Estimated by a model fitted to DFT

- cubic LuRh2(111) with a cubic LaNi2(111) overlayer: ML-r2SCAN+rVV10 interfacial work of separation 3.8 J m⁻²
- cubic Cu15Si4(110) with a cubic PrHg(100) overlayer: ML-r2SCAN+rVV10 interfacial work of separation 2.89 J m⁻²
- Fm-3m Rh(100) on Pm-3m LaAlO3(110): ML-r2SCAN+rVV10 (remark: this method failed a lab check: work of separation) interfacial work of separation 1.78 J m⁻²
- Nb(110)/SiO2(001) (α-cristobalite structure): ML-r2SCAN+rVV10 (remark: this method failed a lab check: a work of adhesion's change between two substrates) interfacial work of separation 2.85 J m⁻²
- hexagonal BeO(10-10) with a cubic RbCaF3(110) overlayer: ML-r2SCAN+rVV10 interfacial work of separation 0.93 J m⁻²
- tetragonal Hf2Si(001) with a cubic RuAl(100) overlayer: ML-r2SCAN+rVV10 interfacial work of separation 6.39 J m⁻²
- Pbca PdSe2(001) on C2/m Al2O3(100): ML-r2SCAN+rVV10 interfacial work of separation 0.41 J m⁻²
- I4/mcm Ta2Si(101) on R-3 Pd20Te7(01-12): ML-r2SCAN+rVV10 interfacial work of separation 3.61 J m⁻²
- Na(110)/ThO2(110) (fluorite type): ML-r2SCAN+rVV10 (remark: this method failed a lab check: a work of adhesion's change between two substrates) interfacial work of separation 0.53 J m⁻²
- cubic ScSe(100) with a hexagonal Cr2AlC(0001) overlayer: ML-r2SCAN+rVV10 interfacial work of separation 2.29 J m⁻²
- Fm-3m Co(111) on Pm-3m VIr3(100): ML-r2SCAN+rVV10 interfacial work of separation 5.39 J m⁻²
- hexagonal MoSe2(0001) with a rhombohedral Ba2NF(10-14) overlayer: ML-r2SCAN+rVV10 interfacial work of separation 0.54 J m⁻²